Neural-network predictions for real and hypothetical materials

At the ML-HSE06 with spin–orbit coupling level, the AlAs–In0.375Ga0.625P heterointerface (substrate: InP(001)) (remark: this method failed a lab check) shows a conduction band offset Ec(In0.375Ga0.625P) − Ec(AlAs) of -0.10 eV.
At the ML-HSE06 with spin–orbit coupling level, the In0.625Al0.375As0.5625P0.4375–In0.25Al0.75As0.5Sb0.5 heterointerface (substrate: GaSb(001)) (remark: this method failed a lab check) shows a conduction band offset Ec(In0.25Al0.75As0.5Sb0.5) − Ec(In0.625Al0.375As0.5625P0.4375) of 0.55 eV.
At the ML-HSE06 with spin–orbit coupling level, the In0.625Al0.375Sb–In0.1875Al0.8125Sb heterointerface (substrate: InSb(001)) (remark: this method failed a lab check) shows a conduction band offset Ec(In0.1875Al0.8125Sb) − Ec(In0.625Al0.375Sb) of 0.33 eV.
At the ML-HSE06 with spin–orbit coupling level, the MgS–Hg0.0625Zn0.9375Se heterointerface (substrate: In0.125Al0.875As(001)) (remark: this method failed a lab check) shows a conduction band offset Ec(Hg0.0625Zn0.9375Se) − Ec(MgS) of -0.80 eV.
At the ML-HSE06 with spin–orbit coupling level, the In0.8125Al0.1875As0.4375P0.5625–AlAs heterointerface (substrate: GaAs(001)) (remark: this method failed a lab check) shows a conduction band offset Ec(AlAs) − Ec(In0.8125Al0.1875As0.4375P0.5625) of 0.23 eV.
According to ML-HSE06 with spin–orbit coupling, the In0.125Al0.375Ga0.5N–Al0.5Ga0.5N heterointerface (substrate: AlN(0001)) (remark: this method failed a lab check) has a conduction band offset Ec(Al0.5Ga0.5N) − Ec(In0.125Al0.375Ga0.5N) of 0.63 eV.
At the ML-HSE06 with spin–orbit coupling level, the InN–In0.5Al0.125Ga0.375Sb heterointerface (substrate: InP(001)) (remark: this method failed a lab check) shows a conduction band offset Ec(In0.5Al0.125Ga0.375Sb) − Ec(InN) of 0.93 eV.
According to ML-HSE06 with spin–orbit coupling, the Ge0.9375Sn0.0625–GaAs heterointerface (substrate: In0.75Al0.25As(110)) (remark: this method failed a lab check) has a conduction band offset Ec(GaAs) − Ec(Ge0.9375Sn0.0625) of 0.12 eV.